Estimated by a model fitted to DFT

Calculations on Ba3TiS5(001) on top of ZnGa2O4(100) with ML-estimated r2SCAN+rVV10 yield a work per unit area to separate the interface into two free surfaces of 1.76 J/m².